Within ML-r²SCAN, Ti2SiGePb4O12 (space group I4mm) (T = 300 K) is found to have a lattice thermal conductivity κ_pure of isotopically pure material of 2.17 W/(m K). CsHoTe2 (space group R-3m) (T = 300 K) was studied in ML-r2SCAN+rVV10, where its lattice thermal conductivity κ_pure of isotopically pure material equals 2.27 W/(m K). Within ML-r²SCAN, BaNb2O6 (space group P-1) (T = 300 K) is found to have a lattice thermal conductivity κ_pure of isotopically pure material of 2.54 W/(m K). Within ML-r²SCAN, Lu4ZrPt2O12 (space group C2/m) (temperature: 300) is found to have a κ_L (avg., isotopically pure, 300 K, r2SCAN-BTE) of 13.1 W/(m K). Within ML-r2SCAN+rVV10, SrLaCuSe3 (space group Ama2) (T = 300 K) is found to have a lattice thermal conductivity κ_pure of isotopically pure material of 1.41 W/(m K). K4Rb4CaCdF12 (space group P-1) (T = 300 K) was studied in ML-r2SCAN+rVV10, where its lattice thermal conductivity κ_pure of isotopically pure material equals 1.16 W/(m K). RbMgAlP2 (space group P2_1/c) was studied in ML-r2SCAN+rVV10, where its κ_L (avg., isotopically pure, 300 K, r2SCAN-BTE) equals 4.4 W/(m K). Within ML-r²SCAN, MgSn(SbO4)2 (space group C2/m) is found to have a κ_L (avg., isotopically pure, 300 K, r2SCAN-BTE) of 20.6 W/(m K). Within ML-r2SCAN+rVV10, K2TcI6 (space group P2_1/c) (T = 300 K) is found to have a lattice thermal conductivity κ_pure of isotopically pure material of 0.33 W/(m K). Within ML-r2SCAN+rVV10, PmI3 (space group P63/mmc) (at 300 K) is found to have a lattice thermal conductivity κ_pure of isotopically pure material of 1.01 W/(m K). SrZnO2 (space group Pnma) was studied in ML-r²SCAN, where its κ_L (avg., isotopically pure, 300 K, r2SCAN-BTE) equals 5.3 W/(m K). Within ML-r²SCAN, NaTcO4 (space group I4_1/a) (T = 300 K) is found to have a lattice thermal conductivity κ_pure of isotopically pure material of 1.02 W/(m K). CsAuTe2Se (space group C2/c) was studied in ML-r2SCAN+rVV10, where its κ_L (avg., isotopically pure, 300 K, r2SCAN-BTE) equals 0.43 W/(m K). Li2Al2Se3Te (space group C2) was studied in ML-r²SCAN, where its κ_L (avg., isotopically pure, 300 K, r2SCAN-BTE) equals 7.7 W/(m K). LaCoMgSe3 (space group P2_1/m) (T = 300 K) was studied in ML-r²SCAN, where its lattice thermal conductivity κ_pure of isotopically pure material equals 1.56 W/(m K). Within ML-r2SCAN+rVV10, VPS4 (space group P-1) (T = 300 K) is found to have a lattice thermal conductivity κ_pure of isotopically pure material of 4.9 W/(m K). Cs2CaMg2SnTe6 (space group P-42c) was studied in ML-r²SCAN, where its κ_L (avg., isotopically pure, 300 K, r2SCAN-BTE) equals 0.68 W/(m K). Within ML-r2SCAN+U, Co2(PO4)Cl (space group C2/c) (T = 300 K) is found to have a lattice thermal conductivity κ_pure of isotopically pure material of 2.87 W/(m K). Rb2BeSnTe4 (space group C2/c) (temperature: 300) was studied in ML-r²SCAN, where its κ_L (avg., isotopically pure, 300 K, r2SCAN-BTE) equals 0.38 W/(m K). CsRbZnSe2 (space group Pmc2_1) (T = 300 K) was studied in ML-r2SCAN+rVV10, where its lattice thermal conductivity κ_pure of isotopically pure material equals 0.63 W/(m K). Within ML-r2SCAN+U, Y3Ti3O8Se2 (space group Pnma) (T = 300 K) is found to have a lattice thermal conductivity κ_pure of isotopically pure material of 3.9 W/(m K). LiAc2TaO6 (space group Cm) was studied in ML-r²SCAN, where its κ_L (avg., isotopically pure, 300 K, r2SCAN-BTE) equals 2.44 W/(m K). Within ML-r²SCAN, Fr4K2In3Ga3Sn12 (space group I4/m) (at 300 K) is found to have a lattice thermal conductivity κ_pure of isotopically pure material of 0.45 W/(m K). AlCr2Sb3Se9 (space group P-3c1) (T = 300 K) was studied in ML-r²SCAN, where its lattice thermal conductivity κ_pure of isotopically pure material equals 2.20 W/(m K).